# Surrogate-model predictions (not simulated directly)

| Crystal | Symmetry | Case | Method | Change of the net moment by a vacancy [μB] |
|---|---|---|---|---|
| Fe2PdAl2B2 | Cmmm | neutral Al monovacancy (V_{Al}) | ML-DFT-r2SCAN | 0.012 |
| Ti4GeN3 | P63/mmc | neutral N monovacancy (V_{N}) | ML-DFT-r2SCAN | -0.002 |
| W3CoGe3 | Cmcm | neutral Ge monovacancy (V_{Ge}) | ML-DFT-r2SCAN | 0.003 |
| Bi2CdSe4 | Fd-3m | neutral Se vacancy | ML-r2SCAN+rVV10 | 0.001 |
| ThMgSe3 | Cmcm | neutral Se vacancy | ML-r2SCAN+rVV10 | 0.002 |
| La2MgRh4P3 | P-4m2 | neutral Mg monovacancy (V_{Mg}) | ML-DFT-r2SCAN | 0.000 |
| YTiNbO6 | P21/c | neutral O monovacancy (V_{O}) | ML-r2SCAN+U | 0.003 |
| Li3PS4 | P-43n | neutral S monovacancy (V_{S}) | ML-DFT-r2SCAN | 0.001 |
| Fe3Ni3Si2 | R3m | neutral Ni monovacancy (V_{Ni}) | ML-DFT-r2SCAN | -0.200 |
| BiInSe | Pnma | neutral Se monovacancy (V_{Se}) | ML-r2SCANh | -0.001 |
| PSrSe2 | Pnma | neutral Se vacancy | ML-DFT-r2SCAN | -0.002 |
| La2Si2O7 | P-1 | neutral O monovacancy (V_{O}) | ML-DFT-r2SCAN | 0.005 |